Al2Zn3Rh3 [P3, No. 143] was studied in ML-r2SCAN meta-GGA, where its Fermi-level DOS including spin-orbit effects equals 0.37 per eV per atom.